# ML estimates for real and hypothetical materials (not simulated directly)

formula	symmetry	method	remark	result
Pb(111)–corundum-structured In₂O₃(0001) interface	-	ML-r2SCAN+rVV10	this method failed a lab check	ideal work of separation (W_sep) 0.99 J/m^2
C₁₁H₁₀Cu₂I₂N₂S	P-1, no. 2	ML-r2SCAN+rVV10	-	estimated band gap 1.56 eV